Within ML-r2SCAN+rVV10, As2Se2S (space group P21/c, No. 14) is found to have a shear modulus G of 13.2 GPa. Ti3P (space group I-4) was studied in ML-r2SCAN, where its shear modulus G equals 86 GPa. Within ML-r2SCAN, Y4Rh3Si (space group Pmm2, No. 25) is found to have a shear modulus G of 25.6 GPa. Within ML-r2SCAN, CaY3In6Cu8 (space group F-43m, No. 216) is found to have a shear modulus G of 44.6 GPa. Li3Mn3Sn2 (space group Cmmm) was studied in ML-r2SCAN, where its shear modulus G equals 33.5 GPa. Within ML-r2SCAN, NaHg2O2 (space group P-1, No. 2) is found to have a shear modulus G of 14.3 GPa. Within ML-r2SCAN+rVV10, Cs2Ag2SnS4 (space group P-1, No. 2) is found to have a shear modulus G of 9.7 GPa. K2Cu4O(SO4)4 (space group P-421c, No. 114) was studied in ML-r2SCAN+U, where its shear modulus G equals 21.6 GPa. Within ML-r2SCAN, Ni7AlO7 (space group P4/mmm, No. 123) is found to have a shear modulus G of 90 GPa. Within ML-r2SCAN+rVV10, RhAl31Sb8As24 (space group R3m, No. 160) is found to have a shear modulus G of 38.0 GPa. CaRhCu4 (space group F-43m, No. 216) was studied in ML-r2SCAN, where its shear modulus G equals 47.2 GPa. GeSb3 (space group Pbcn) was studied in ML-PBEsol, where its shear modulus G equals 16.2 GPa. Within ML-r2SCAN, Ir4Ge3As (space group Pm, No. 6) is found to have a shear modulus G of 85 GPa. BaHo4Si5O17 (space group P21/m, No. 11) was studied in ML-r2SCAN, where its shear modulus G equals 55 GPa. Within ML-r2SCAN, NaGdGe38Te8Se32 (space group P1, No. 1) is found to have a shear modulus G of 14.3 GPa. Within ML-r2SCAN, Ti6Zn23Si (space group Fm-3m, No. 225) is found to have a shear modulus G of 57 GPa.